1. Pb (100)/1L MoSSe (S side down) contact: ML-r2SCAN+rVV10 with HSE06 band edges (remark: this method failed a lab check) n-type Schottky barrier 0.27 eV
2. Bi (0001)/1L ZrS3 contact: ML-r2SCAN+rVV10 with HSE06 band edges (remark: this method failed a lab check) n-type Schottky barrier 0.10 eV
3. monolayer GeSe on Sb(0001): ML-r2SCAN+rVV10 with HSE06 band edges (remark: this method failed a lab check) n-type Schottky barrier 1.05 eV
4. NbSe2/1L GaTe contact: ML-r2SCAN+rVV10 with HSE06 band edges (remark: this method failed a lab check) n-type Schottky barrier 1.68 eV
5. W (100)/1L ZrNCl contact: ML-r2SCAN+rVV10 with HSE06 band edges (remark: this method failed a lab check) n-type Schottky barrier -0.19 eV
6. Co (0001)/1L MoS2 contact: ML-r2SCAN+rVV10 with HSE06 band edges (remark: this method failed a lab check) n-type Schottky barrier 0.68 eV
7. Sn (101)/1L arsenene contact: ML-r2SCAN+rVV10 with HSE06 band edges (remark: this method failed a lab check) n-type Schottky barrier 0.70 eV
8. NbC (100)/1L SnO contact: ML-r2SCAN+rVV10 with HSE06 band edges (remark: this method failed a lab check) n-type Schottky barrier 1.34 eV
9. Cu (110)/1L GeS contact: ML-r2SCAN+rVV10 with HSE06 band edges (remark: this method failed a lab check) n-type Schottky barrier 0.91 eV
10. Ga (010)/1L GeS contact: ML-r2SCAN+rVV10 with HSE06 band edges (remark: this method failed a lab check) n-type Schottky barrier 1.03 eV
11. monolayer BiOCl on NiSi2(110): ML-r2SCAN+rVV10 with HSE06 band edges (remark: this method failed a lab check) n-type Schottky barrier -0.07 eV
12. Ti (10-10)/1L SnSe2 contact: ML-r2SCAN+rVV10 with HSE06 band edges (remark: this method failed a lab check) n-type Schottky barrier 0.31 eV
13. graphite/1L WS2 contact: ML-r2SCAN+rVV10 with HSE06 band edges (remark: this method failed a lab check) n-type Schottky barrier 0.71 eV
14. monolayer GeSe on Td-MoTe2: ML-r2SCAN+rVV10 with HSE06 band edges (remark: this method failed a lab check) n-type Schottky barrier 1.50 eV
15. Ti (10-11)/1L MoSe2 contact: ML-r2SCAN+rVV10 with HSE06 band edges (remark: this method failed a lab check) n-type Schottky barrier 0.88 eV
16. ZrSiTe/1L ZrNCl contact: ML-r2SCAN+rVV10 with HSE06 band edges (remark: this method failed a lab check) n-type Schottky barrier 0.34 eV
17. RuO2 (110)/1L WSi2N4 contact: ML-r2SCAN+rVV10 with HSE06 band edges (remark: this method failed a lab check) n-type Schottky barrier 2.06 eV
18. Sn (101)/1L Bi2Te3 contact: ML-r2SCAN+rVV10 with HSE06 band edges (remark: this method failed a lab check) n-type Schottky barrier -0.65 eV
19. TiSe2/1L GaTe contact: ML-r2SCAN+rVV10 with HSE06 band edges (remark: this method failed a lab check) n-type Schottky barrier 1.67 eV
20. monolayer ZrNCl on Ru(10-10): ML-r2SCAN+rVV10 with HSE06 band edges (remark: this method failed a lab check) n-type Schottky barrier 0.09 eV
21. MoSi2 (110)/1L SnS2 contact: ML-r2SCAN+rVV10 with HSE06 band edges (remark: this method failed a lab check) n-type Schottky barrier 0.32 eV
22. NiSi2 (110)/1L GaSe contact: ML-r2SCAN+rVV10 with HSE06 band edges (remark: this method failed a lab check) n-type Schottky barrier 1.31 eV
23. In (001)/1L GaTe contact: ML-r2SCAN+rVV10 with HSE06 band edges (remark: this method failed a lab check) n-type Schottky barrier 0.51 eV
24. monolayer ZrS3 on Pd(110): ML-r2SCAN+rVV10 with HSE06 band edges (remark: this method failed a lab check) n-type Schottky barrier 0.47 eV
25. Cu (111)/1L GaS contact: ML-r2SCAN+rVV10 with HSE06 band edges (remark: this method failed a lab check) n-type Schottky barrier 0.55 eV
26. Ag (100)/1L ZrSe2 contact: ML-r2SCAN+rVV10 with HSE06 band edges (remark: this method failed a lab check) n-type Schottky barrier 0.23 eV
27. monolayer BiOBr on Fe(110): ML-r2SCAN+rVV10 with HSE06 band edges (remark: this method failed a lab check) n-type Schottky barrier -0.56 eV
28. ZrC (100)/1L MoSSe (Se side down) contact: ML-r2SCAN+rVV10 with HSE06 band edges (remark: this method failed a lab check) n-type Schottky barrier 0.47 eV
29. NiSi2 (111)/1L antimonene contact: ML-r2SCAN+rVV10 with HSE06 band edges (remark: this method failed a lab check) n-type Schottky barrier 0.89 eV
30. Al (111)/1L SnSe contact: ML-r2SCAN+rVV10 with HSE06 band edges (remark: this method failed a lab check) n-type Schottky barrier 0.62 eV
31. Au (110)/1L GaSe contact: ML-r2SCAN+rVV10 with HSE06 band edges (remark: this method failed a lab check) n-type Schottky barrier 0.81 eV
32. monolayer Bi2Te3 on VSe2: ML-r2SCAN+rVV10 with HSE06 band edges (remark: this method failed a lab check) n-type Schottky barrier 0.03 eV